Estimates for ideal, clean interfaces

Ba2SnO4(001)/KTaO3(110) by ML-r²SCAN+rVV10 => interfacial work of separation 0.49 J/m²